SrGa2P2 (space group P6_3/mmc) was studied in ML-HSEsol (remark: without LO-TO splitting), where its highest Γ-point phonon frequency equals 336 cm-1.